Calculated results with some random noise added

{"formula": "α-quartz SiO2", "case": "extra, interstitial sodium atom beside magnesium at a silicon site", "xc": "approximate HSE06", "remark": "the host may rearrange around Mg_Si–Na_i(-3); Mg_Si–Na_i(-3) may not be converged; at or just beyond a band edge in HSE06", "transition level above valence band (-1/-3) [eV]": 7.84}
{"formula": "molybdenite (MoS2)", "sg": "P63/mmc", "case": "complex of an empty Mo lattice site and Ti occupying one Mo site at nearest-neighbour separation", "xc": "approximate HSE06", "binding energy (positive if they attract) (between neutral defects) [eV]": 0.82}
{"formula": "Pt", "sg": "Fm-3m", "case": "Zn hopping via vacancies, fcc, on Pt's site, paired with a vacancy of Pt", "xc": "approximate r2SCAN", "migration barrier (in all three dimensions) [eV]": 1.49}
{"formula": "germanium", "case": "P on Ge's site next to Sn on Ge's site", "xc": "approximate HSE06", "complex binding energy, P_Ge(+1) + Sn_Ge(0) → P_Ge–Sn_Ge(+1) [eV]": 0.48}